Calculated results with some random noise added

We ran approximate HSE on interstitial F neighboring interstitial H in monoclinic HfO2 [P2_1/c, no. 14] (remark: F_i–H_i can rearrange into a lower defect) and found that its (2-/0) defect level above the top of the valence band is 4.58 eV.
We ran approximate HSE on a Be-for-Ga substitution neighboring a Zn-for-Ga substitution in monoclinic Ga2O3 and found that its (1-/0) defect level above the top of the valence band is 1.29 eV.
When a P-for-Si substitution neighboring interstitial O in β-Si3N4 is calculated with approximate HSE (remark: the host may rearrange around P_Si–O_i(-3)), the (3-/1-) defect level below the bottom of the conduction band is 0.94 eV.
When an Al-for-Ga substitution neighboring a C-for-N substitution in wurtzite GaN [P6_3mc, no. 186] is calculated with approximate HSE, the binding energy (positive if bound) for E_F at the CBM is -0.18 eV.
When Al on Si's site next to In on Si's site in diamond cubic Si [Fd-3m] is calculated with approximate HSE, the binding energy (positive if bound) for (Al_Si-In_Si)⁰ formed from Al_Si¹⁻ + In_Si⁰ + h⁺ is 1.1 eV.
When Ge on Al's site next to N on O's site in α-Al2O3 [R-3c] is calculated with approximate HSE, the (0/1+) defect level above the top of the valence band is 2.45 eV.
When a vacancy of C next to a vacancy of C in C [Fd-3m] is calculated with approximate HSE, the (1+/2+) defect level above the top of the valence band is -0.05 eV.
When Ga on Si's site next to Si on C's site in 4H-SiC [P63mc] is calculated with approximate HSE (remark: Ga_Si–Si_C can rearrange into a lower defect), the binding energy (positive if bound) for (Ga_Si-Si_C)¹⁻ formed from Ga_Si¹⁻ + Si_C⁰ is -0.21 eV.